CrSeS (R-3m, rhombohedral) by ML-r2SCAN+rVV10 => total solar absorptance of an opaque surface 57 %